Machine-learning estimates, not calculations

θ-Al2O3 (C2/m), Mg_Al substitutional defect in the first coordination shell of B occupying one Al site
functional: ML-HSE06
binding energy of the neutral pair: 0.87 eV

alpha-GaN, lanthanum in place of one gallium atom paired with an extra, interstitial gallium atom
functional: surrogate HSE06
energy released by the reaction La_Ga(0) + Ga_i(+1) + 2 e⁻ → La_Ga–Ga_i(-1): 0.52 eV

monoclinic HfO2, interstitial Mn with a vacancy on the O sublattice as its nearest neighbour
functional: ML-estimated HSE06
energy released by the reaction v_O(0) + Mn_i(0) → v_O–Mn_i(0): 1.24 eV

bixbyite Y2O3, Si on Y's site next to interstitial Ni
functional: surrogate HSE06
binding energy (positive if they attract) (Si_Y(+1) + Ni_i(+2) → Si_Y–Ni_i(+3)): 0.71 eV